Surrogate-model predictions

[estimated HSE06] monoclinic ZrO2 (space group P21/c), Si_Zr-Be_i complex: binding energy with pair and constituents neutral = 1.73 eV
[ML-predicted HSE06] Si2N2O, vacancy-mediated As_N (V_N partner) [+3], orthorhombic: rate-limiting migration barrier = 3.7 eV
[surrogate HSE06] silicon, nearest-neighbor pair of a manganese interstitial and interstitial carbon: binding energy at E_F = the valence band's top = 1.4 eV
[ML-predicted HSE06] ZnTe (space group F-43m), interstitial Sn diffusion, zinc-blende, charge +1: migration barrier = 0.69 eV
[ML-predicted HSE06] HfZrO4 (space group Pc), P_O-Sb_Hf complex, an ordered alloy: binding energy when E_F lies at mid-gap = 1.09 eV
[ML-estimated HSE06] crystalline InGaZnO4, with Ga and Zn ordered in rows, nearest-neighbour pair of La occupying one Ga site and Ti occupying one Zn site: binding energy when E_F lies at the conduction band's bottom = 0.16 eV
[ML-HSE06] polar orthorhombic HfO2, complex of a B_Hf substitution and a nickel interstitial (remark: shallow levels aren't counted): transition level above valence band (-3/-4) = 5.87 eV
[ML-predicted HSE06] rutile GeO2 (space group P42/mnm), Li atom at an interstitial site beside O replacing a Ge atom: binding energy for O_Ge(+1) + Li_i(+1) → O_Ge–Li_i(+2) = 0.53 eV
[ML-predicted HSE06] CaF2, Sn(i) [+2], fluorite-type: energy barrier for diffusion (excluding formation) = 1.75 eV
[ML-HSE06] fluorite CeO2, substitutional Te on the O site with Ge substituting for Ce as its nearest neighbour: binding energy of the 0 complex = 1.64 eV
[ML-predicted HSE06] zircon-type ZrSiO4, complex of Fe replacing a Zr atom and Na on the Si site: defect-pair binding energy for Fe_Zr(-2) + Na_Si(-3) → Fe_Zr–Na_Si(-5) = -1.77 eV
[estimated HSE06] sphalerite-type CdTe, complex of Sc replacing a Cd atom and interstitial Co (remark: shallow levels aren't counted): thermodynamic charge transition level (+2/+1) from the valence band = 1.49 eV